Estimated by a model fitted to DFT

HfSiO4 (space group I41/amd), Ti on Hf's site next to interstitial C by ML-estimated HSE06 hybrid DFT => binding energy E_b for Ti_Hf^-1 + C_i^-2 → (Ti_Hf-C_i)^-3 (positive = bound) -0.09 eV